Formula  Symmetry  System  Theory  Remark  Result
In0.1875Al0.8125As0.4375Sb0.5625/In0.6875Al0.25Ga0.0625P0.375Sb0.625 on GaSb(001)  -  -  ML-HSE06 + spin-orbit coupling  this method failed a lab check  CBO (In0.6875Al0.25Ga0.0625P0.375Sb0.625 relative to In0.1875Al0.8125As0.4375Sb0.5625) -0.43 eV
Cd0.5Mg0.5S0.6875Te0.3125/In0.1875Al0.5625Ga0.25As0.4375Sb0.5625 on InP(001)  -  -  ML-HSE06 + spin-orbit coupling  this method failed a lab check  CBO (In0.1875Al0.5625Ga0.25As0.4375Sb0.5625 relative to Cd0.5Mg0.5S0.6875Te0.3125) 0.53 eV
glassy Ta45Sn9Se46  -  -  ML-r2SCAN+rVV10  a learned potential made the glass  density 9.65 g/cc
crystalline Mo3NbN4 on an Al2O3 substrate  -  -  ML-r2SCAN meta-GGA  a learned potential made the glass  unrelaxed W_sep 1.53 J/m²
BeS (110) [F-43m] grown on HfSe3 (001) [P2_1/m]  -  -  ML-r2SCAN+rVV10  this method failed a lab check  work per unit area to separate the interface into two free surfaces 0.24 J/m²
Rb2Sn2S5  P-1  -  ML-r2SCAN and r2SCAN+rVV10  -  static ε_r 9.1
Ge2MnSiSe4 (0 1 0)  Pmn2_1  from the bulk band edges  ML-r2SCAN meta-GGA  -  ionization potential (IP) 4.95 eV
Pm-3m ThTe(110) on R-3m KLaTe2(0001), fit 3  -  -  ML-r2SCAN+rVV10 with HSE06 band edges  this method failed a lab check  electron Schottky barrier 0.82 eV
glassy (Ga2O3)0.466(In2O3)0.229(HfO2)0.305  -  -  ML-r2SCAN+rVV10  a learned potential made the glass  formation energy E_f -2.29 eV/atom
Li2Pb2US6  C2/m  (110) surface  ML-r2SCAN+rVV10  -  γ_surf 0.36 J/m²
melt-quenched amorphous Zr62Pt21Cu10B7  -  -  ML-r2SCAN meta-GGA  a learned potential made the glass  formation energy E_f -0.48 eV/atom
In2Be6Ba3Sb2P6  P-42m  -  ML-r2SCAN meta-GGA  -  estimated energy gap 0.17 eV
I-42m Zr3GeO8(001) on C2/m AlNbO4(001)  -  -  ML-r2SCAN+rVV10  this method failed a lab check  work per unit area to separate the interface into two free surfaces 1.66 J/m²
Sc2Zr2NTi  I4mm  -  ML-r2SCAN meta-GGA  -  formation energy per atom -0.65 eV/atom
BeCl2  Ibam  -  ML-r2SCAN+rVV10  -  electron effective mass m* 0.59 m_0
glassy (SiO2)0.52(CaO)0.34(SrO)0.14  -  -  ML-r2SCAN meta-GGA  a learned potential made the glass  static k value 8.6
WSe2 monolayer channel with an Y0.5Zr0.5O1.5N0.17 dielectric  -  -  ML-r2SCAN with hybrid band edges  a learned potential made the glass; this method failed a lab check  CBO (Y0.5Zr0.5O1.5N0.17 relative to WSe2) 2.15 eV
BaF2  Fm-3m  F self-interstitial  ML-r2SCAN with HSE06 band edges  further charges may be stable  transition level ε(+1/0) measured from the VBM 0.74 eV
Pt (110) [Fm-3m] deposited on Bi2O3 (11-1) [P2_1/c]  -  -  ML-r2SCAN+rVV10 with HSE06 band edges  this method failed a lab check  electron Schottky barrier 1.53 eV
Na(110) on TiSi2(111) (C54 structure)  -  -  ML-r2SCAN+rVV10  this method failed a lab check  reversible work per unit area to separate the interface into two free surfaces 1.15 J/m²
K2(NO2)(NO3)  P21/m  (101) surface  ML-r2SCAN meta-GGA  -  ionization potential (IP) 5.35 eV
GaN channel with a B0.9P0.1O1.6 dielectric  -  -  ML-r2SCAN with hybrid band edges  a learned potential made the glass; this method failed a lab check  CBO (B0.9P0.1O1.6 relative to GaN) 4.77 eV
AsTe2  P21  (10-2) surface, from the bulk band edges  ML-r2SCAN+rVV10  -  ionization potential (IP) 4.88 eV
InAlCuTe3  Cm  -  ML-r2SCAN+rVV10  -  rigidity modulus 18.0 GPa
MnU3O7  Pm  -  ML-r2SCAN+U and HSE06  -  high-frequency dielectric constant 5.37
Zr4Ge3Sn (1 2 0)  Pmm2  -  ML-RPBE  -  nitrogen adsorption energy calculated with the RPBE functional -0.80 eV
amorphous La44Te32B24 oxynitride with 19% N  -  -  ML-r2SCAN meta-GGA  a learned potential made the glass  static k value 18.5
Ni2SrSi  P6_3/mmc  -  ML-r2SCAN, quasi-harmonic to first order  -  α_V/3 at 300 K (r2SCAN) 11.5 ×10⁻⁶ K⁻¹
Sr5Si2N6  P-1  -  ML-r2SCAN meta-GGA  -  estimated energy gap 2.04 eV
Zr2SiN4 (1 0 0)  Cmmm  -  ML-r2SCAN meta-GGA  -  E_vac − E_F 4.42 eV
β-AlGaO3–β-Al1.5In0.25Ga0.25O3 heterointerface (substrate: β-Al0.25Ga1.75O3(−201))  -  -  an ML model of a dielectric-dependent hybrid + spin-orbit coupling  this method failed a lab check  CBO (β-Al1.5In0.25Ga0.25O3 relative to β-AlGaO3) 0.17 eV
CaMnO3 (001) [Pnma] grown on InGaN2 (010) [Pmc2_1] [wurtzite (10-10)]  -  -  ML-r2SCAN+rVV10  this method failed a lab check  work per unit area to separate the interface into two free surfaces 1.75 J/m²